Properties predicted by machine learning for possibly hypothetical materials (not first-principles results).

ML-r2SCAN+rVV10 with HSE06 band edges gives the hexagonal WSe2 (0001)/monoclinic LuNbO4 (110) heterointerface a valence-band offset (film minus the substrate) of 1.36 eV.
ML-r2SCAN+rVV10 with HSE06 band edges predicts that R3m BaTiO3(11-20) on R-3m Al4C3(0001) has a valence-band offset (film minus the substrate) of -3.15 eV.
ML-r2SCAN+rVV10 with HSE06 band edges gives the B1 LuN (100)/rhombohedral BaSnF6 (11-20) heterointerface a valence-band offset (film minus the substrate) of 6.69 eV.
ML-r2SCAN+rVV10 with HSE06 band edges gives the hexagonal MoTe2 (0001)/cubic C (111) heterointerface, fit 4 a valence-band offset (film minus the substrate) of 1.01 eV.